Surrogate-model predictions

surrogate r²SCAN+rVV10 predicts that the D022 NbGa3(101)/cubic TmAu(110) interface has a work of separation of 2.59 J/m².

surrogate r²SCAN+rVV10 gives R-3m GeSb2Te4(0001) on P-3m1 MgO2H2(0001) a work of separation of 0.22 J/m².

surrogate r²SCAN+rVV10 gives the tetragonal VNi3(112)/tetragonal YSi2(103) interface a work of separation of 3.38 J/m².

surrogate r²SCAN+rVV10 predicts that the tetragonal SrWO4(001)/cubic RbCl(100) interface has a work of separation of 0.31 J/m².

surrogate r²SCAN+rVV10 gives Pnma Cr3C(001) on P4/mbm RbAlF4(100) (remark: this method failed a lab check: work of separation) a work of separation of 1.07 J/m².

surrogate r²SCAN+rVV10 gives the hexagonal MoSe2(0001)/cubic BP(111)B interface a work of separation of 0.41 J/m².

surrogate r²SCAN+rVV10 predicts that the hexagonal Nb3S4(10-10)/orthorhombic ScAlN2(110) [wurtzite (10-10)] interface (remark: this method failed a lab check: work of separation) has a work of separation of 1.99 J/m².

surrogate r²SCAN+rVV10 gives R-3m Y2C(0001) on R-3m RbHoO2(0001) (remark: this method failed a lab check: work of separation) a work of separation of 0.24 J/m².

surrogate r²SCAN+rVV10 predicts that the hexagonal NbSe2(0001)/β-W(100) interface has a work of separation of 2.27 J/m².

surrogate r²SCAN+rVV10 gives the cubic LuS(100)/orthorhombic PdS2(001) interface (remark: this method failed a lab check: work of separation) a work of separation of 1.78 J/m².

surrogate r²SCAN+rVV10 predicts that the Cu3Au-type PaIr3(100)/CsCl-type SmRh(100) interface has a work of separation of 4.95 J/m².

surrogate r²SCAN+rVV10 predicts that the tetragonal HfH2(112)/ferroelectric orthorhombic HfO2(100) interface (remark: this method failed a lab check: work of separation) has a work of separation of 1.62 J/m².

surrogate r²SCAN+rVV10 predicts that Pnma PdSi(101) on P21/c NdPO4(010) (remark: this method failed a lab check: work of separation) has a work of separation of 0.52 J/m².

surrogate r²SCAN+rVV10 gives P63/mmc SrAgP(0001) on C2/c CaGa4O7(20-1) a work of separation of 2.17 J/m².

surrogate r²SCAN+rVV10 predicts that Fm-3m Ir(111) on R-3m LiPb(01-12) has a work of separation of 2.67 J/m².

surrogate r²SCAN+rVV10 predicts that the orthorhombic IrSi(011)/fcc Pd(111) interface has a work of separation of 3.7 J/m².